Estimated by a model fitted to DFT

We ran ML-r²SCAN+rVV10 on R-3m PdCoO2(01-12) on I4/mmm TaNi2(001) and found that its work of separation is 2.92 J/m².
We ran ML-r²SCAN+rVV10 on a film of Zr₃O (0001) (R3̄c) on SnSe₂ (0001) (P3̄m1) (remark: this method failed a lab check: work of separation) and found that its work of separation is 3.76 J/m².
When a film of ScB₂ (0001) (P6/mmm) on Hf (0001) (P6₃/mmc) is calculated with ML-r²SCAN+rVV10, the work of separation is 8.5 J/m².
When a film of CoB (001) (Pnma) on WC (101̄1) (P6̄m2) is calculated with ML-r²SCAN+rVV10, the work of separation is 4.65 J/m².
We ran ML-r²SCAN+rVV10 on a film of Cs₂O (0001) (R3̄m) on CaZn₂As₂ (0001) (P3̄m1) and found that its work of separation is 0.38 J/m².
We ran ML-r²SCAN+rVV10 on a film of ZnS (110) (F4̄3m) on ErAuSn (110) (F4̄3m) and found that its work of separation is 1.23 J/m².
When a film of SiO₂ (001) (P4₁2₁2) on SrSe (100) (Fm3̄m) is calculated with ML-r²SCAN+rVV10, the work of separation is 1.07 J/m².
When a film of K (100) (Im3̄m) on CoSn (101̄0) (P6/mmm) is calculated with ML-r²SCAN+rVV10, the work of separation is 1.07 J/m².
We ran ML-r²SCAN+rVV10 on a film of Ti₃AlC (100) (Pm3̄m) on Ag₂SiS₃ (001) (P2₁/c) (remark: this method failed a lab check: work of separation) and found that its work of separation is 1.8 J/m².
When a film of MnAl (001) (P4/mmm) on CuS₂ (100) (Pa3̄) is calculated with ML-r²SCAN+rVV10, the work of separation is 3.44 J/m².
When a film of LiF (100) (Fm3̄m) on AgInO₂ (011̄2) (R3̄m) is calculated with ML-r²SCAN+rVV10, the work of separation is 0.57 J/m².
When a film of ZrGe (110) (Pnma) on Mg (0001) (P6₃/mmc) is calculated with ML-r²SCAN+rVV10, the work of separation is 1.58 J/m².
We ran ML-r²SCAN+rVV10 on a film of CoAl (111) (Pm3̄m) on PbTiO₃ (100) (P4mm) (remark: this method failed a lab check: work of separation) and found that its work of separation is 2.21 J/m².
When P6/mmm ScB2(10-11) on Pm-3m LaAlO3(110) is calculated with ML-r²SCAN+rVV10 (remark: this method failed a lab check: work of separation), the work of separation is 1.99 J/m².
We ran ML-r²SCAN+rVV10 on a film of Al (111) (Fm3̄m) on LiC (101) (Immm) (remark: this method failed a lab check: work of separation) and found that its work of separation is 0.41 J/m².
We ran ML-r²SCAN+rVV10 on Fm-3m Na2O(110) on Pm-3m LaAlO3(110) and found that its work of separation is 1.58 J/m².
When a film of WB₂ (0001) (P6₃/mmc) on Ir₂P (100) (Fm3̄m) is calculated with ML-r²SCAN+rVV10, the work of separation is 6.81 J/m².
We ran ML-r²SCAN+rVV10 on P6/mmm YB2(10-11) on Pm-3m LiTl(100) and found that its work of separation is 1.68 J/m².
When a film of ScB₂ (101̄1) (P6/mmm) on Nb (110) (Im3̄m) is calculated with ML-r²SCAN+rVV10, the work of separation is 4.07 J/m².
We ran ML-r²SCAN+rVV10 on a film of Ir₃Ge₇ (100) (Im3̄m) on CuAu (001) (P4/mmm) and found that its work of separation is 3.03 J/m².
When a film of Nb₃Au (100) (Pm3̄n) on LaRh₂ (110) (Fd3̄m) is calculated with ML-r²SCAN+rVV10, the work of separation is 4 J/m².
When Fd-3m SrPd2(111) on Fm-3m Rh2P(110) is calculated with ML-r²SCAN+rVV10, the work of separation is 2.21 J/m².
When a film of Hf (0001) (P6₃/mmc) on GaBO₃ (101̄4) (R3̄c) is calculated with ML-r²SCAN+rVV10 (remark: this method failed a lab check: work of separation), the work of separation is 2.75 J/m².
When a film of HoN (100) (Fm3̄m) on BaS₃ (001) (P4̄2₁m) is calculated with ML-r²SCAN+rVV10, the work of separation is 0.79 J/m².